1. Pr3Au2Sn [P4/mmm]: ML-r2SCAN minimum unscreened plasma frequency 3.27 eV
2. La3AuAl3Si2 [P-62m, #189]: ML-r2SCAN minimum unscreened plasma frequency 2.38 eV
3. Sc5ZrCu4 [P4/mmm]: ML-r2SCAN minimum unscreened plasma frequency 2.56 eV
4. Er3Cu4Si2Ge2 [Cm]: ML-r2SCAN minimum unscreened plasma frequency 2.52 eV
5. MgZnAg6Bi4 [P4/mmm]: ML-r2SCAN minimum unscreened plasma frequency 4.75 eV
6. SmHf2Zr [R3m, #160]: ML-r2SCAN minimum unscreened plasma frequency 3.01 eV
7. MnZrSnTe4 [Imma, #74]: ML-r2SCAN minimum unscreened plasma frequency 0.90 eV
8. Ca4Ge2O [P2_1/m, #11]: ML-r2SCAN minimum unscreened plasma frequency 0.46 eV